| Compound | Space group | System | Method | Remark | Result |
|---|---|---|---|---|---|
| Mg(0001)/MoS2 monolayer | - | - | ML-r2SCAN+rVV10 with HSE06 band edges | this method failed a lab check | barrier height Φ_Bn 0.39 eV |
| In(101) deposited on C(110) (diamond type) | - | - | ML-r2SCAN+rVV10 with HSE06 band edges | - | barrier height Φ_Bn 4.10 eV |
| a-YGeTaOx (Y:Ge:Ta = 37:37:26) | - | - | ML-r²SCAN | a learned potential made the glass | formation energy E_f -2.92 eV per atom |
| Ga1 La1 N1 Pd1 | P4/nmm, No. 129 | - | ML-r²SCAN | - | resistivity ρ at 300 K 33.1 uOhm cm |
| Ta5B6/AlN(000-1) | - | - | ML-r²SCAN | - | interfacial energy per unit area (γ_int) 2.90 J/m^2 |
| Li1 O10 Sc1 Si4 | P2/c, No. 13 | - | ML-HSE | - | high-frequency relative permittivity 2.55 |
| Cs1 O3 Ta1 | Pbcm, No. 57 | - | ML-r²SCAN | - | ε_elec from r2SCAN 2.91 |
| Mg1 Mn2 P2 | P-3m1, No. 164 | neutral vacant Mg site (Va_Mg), Mg-rich | ML-r2SCAN+rVV10 | - | formation enthalpy 2.47 eV |
| a-Ge–As–Se (35 at.% Ge, 6 at.% As and 59 at.% Se) | - | - | ML-r2SCAN with HSE06's shift | a learned potential made the glass; this method failed a lab check | estimated Tauc optical gap 1.36 eV |
| Ba3 S4 Sn1 | Pmm2, No. 25 | - | ML-r2SCAN+rVV10 | - | hole mass 0.46 m₀ |
| Cu1 F7 Ru1 | Imma, No. 74 | - | ML-r2SCAN and HSE06 | - | static dielectric constant ε_0 4.86 |
| P213 CoSi(110) on Ima2 Ca2Ga2O5(010) | - | - | ML-r2SCAN+rVV10 with HSE06 band edges | this method failed a lab check | barrier height Φ_Bn 0.77 eV |
| Ir2 Pd1 Si2(001) | I4/mmm, No. 139 | - | an ML model of the study of adsorption in HSE06 (starting from r2SCAN's structures) | - | ΔE_H* (HSE06) -0.32 eV |
| Nb2 Ni1 Sn1 | P4/mmm, No. 123 | neutral vacant Sn site (Va_Sn), Sn-rich | ML-r²SCAN | - | formation enthalpy 2.65 eV |
| Li3 Pr1 S3(10-14) | R-3, No. 148 | - | ML-r2SCAN+rVV10 | 4f levels left out | VBM depth below vacuum 5.28 eV |
| Pnma BeAl2O4(100) on Pmn21 Cu2CdSiSe4(110) | - | - | ML-r2SCAN+rVV10 with HSE06 band edges | - | hole barrier from BeAl2O4 into Cu2CdSiSe4 -2.21 eV |
| Al0.5Ga0.5N–In0.0625Al0.9375N heterointerface, strained to In0.3125Al0.25Ga0.4375N (10−10) | - | - | ML-HSE06 + SOC | this method failed a lab check | electron barrier from Al0.5Ga0.5N into In0.0625Al0.9375N 0.35 eV |
| V(100)/h-BN monolayer | - | - | ML-r2SCAN+rVV10 | - | unrelaxed work of separation W_sep 1.88 J/m^2 |
| amorphous GeO1.71N0.19/4H-SiC | - | - | ML-r2SCAN with hybrid band edges | a learned potential made the glass; this method failed a lab check | electron injection barrier -0.15 eV |
| Bi5 Cd2 Na5 Sb5 Zn3 | P4mm, No. 99 | - | ML-r²SCAN | - | estimated band gap E_g 0.00 eV |
| Br3 Fr4 I1 | Pm-3m, No. 221 | - | ML-r2SCAN+rVV10 | - | average electron effective mass 0.32 m₀ |
| Ba3ZnAu5O10(PO4) | Pmn21 | at 300 K | ML-r²SCAN | - | k_L (no isotope scattering) 1.30 W/m-K |
| Mo1 Ni1 O4 | P2_1/c, No. 14 | - | ML-r2SCAN+U | - | average electron effective mass 6.5 m₀ |
| F6 Mg1 V1(01-12) | R-3, No. 148 | from the bulk band edges | ML-r2SCAN+U | - | VBM depth below vacuum 8.28 eV |